Machine-learning estimates, not calculations

ML-r²SCAN+rVV10 gives B2 YAg(110)/CrB-type NiB(110) a W_sep of 3.46 J/m².
ML-r²SCAN+rVV10 predicts that cubic ScPt3(111)/hexagonal Na3P(0001) (remark: this method failed a lab check: work of separation) has a W_sep of 0.97 J/m².
ML-r²SCAN+rVV10 gives C15 ScNi2(110)/cubic Mo3Si(110) a W_sep of 5.77 J/m².
ML-r²SCAN+rVV10 gives triclinic CaGe2O5(010)/cubic LaN(100) a W_sep of 0.7 J/m².
ML-r²SCAN+rVV10 gives tetragonal Ir3Si(110)/monoclinic Ni3Sn4(20-1) a W_sep of 3.68 J/m².
ML-r²SCAN+rVV10 gives AlB2-type YbSi2(10-11)/γ-AgI(110) (remark: this method failed a lab check: work of separation) a W_sep of 0.73 J/m².
ML-r²SCAN+rVV10 gives AlB2-type YbSi2(11-20)/orthorhombic Cs2S3(110) (remark: this method failed a lab check: work of separation) a W_sep of 0.58 J/m².
ML-r²SCAN+rVV10 predicts that cubic PtP2(110)/hexagonal MoS2(0001) has a W_sep of 0.32 J/m².
ML-r²SCAN+rVV10 predicts that hexagonal Sm(0001)/monoclinic CuAl(10-1) has a W_sep of 2.79 J/m².
ML-r²SCAN+rVV10 predicts that Cr(110) on Ti-terminated Ti2SnC(0001) (remark: this method has passed no lab check, and failed one on pairs that react) has a W_sep of 4.47 J/m².
ML-r²SCAN+rVV10 gives Pm-3m LuMg(110) on C2/c Cu6Sn5(001) a W_sep of 2.62 J/m².
ML-r²SCAN+rVV10 gives tetragonal TmOI(001)/defect chalcopyrite ZnIn2Se4(100) a W_sep of 0.14 J/m².